Surrogate-model predictions

Formula & Method & Remark & Work of separation [J/m²] \\
\hline
Fd$\bar{3}$m MgAl$_{2}$O$_{4}$(110) with a C2/m Nb$_{2}$Se(001) overlayer & estimated r2SCAN+rVV10 & this method failed a lab check: work of separation & 0.82 \\
I4/mmm Ca$_{4}$As$_{2}$O(101) with an I4/mmm In(110) overlayer & estimated r2SCAN+rVV10 & this method failed a lab check: work of separation & 0.98 \\
Cmcm HfSi2(021) on Pm-3m TmAu(110) & estimated r2SCAN+rVV10 & - & 2.51 \\
Pm-3m LaPb3(111) on Pm-3m MgAg(111) & estimated r2SCAN+rVV10 & - & 1.52 \\
Fm-3m Ag(110) on P4/mmm MnGa(001) & estimated r2SCAN+rVV10 & - & 2.7 \\
P63/mmc NbSe2(0001) on P21/c Co2Al9(101) & estimated r2SCAN+rVV10 & - & 1.58 \\
Y(0001) coating on rock salt-structured TaN(001) & estimated r2SCAN+rVV10 & this method has passed no lab check, and failed one on pairs that react & 2.73 \\
I4/m Ti$_{4}$O$_{5}$(100) with a Pnnm NiSb$_{2}$(101) overlayer & estimated r2SCAN+rVV10 & - & 1.67 \\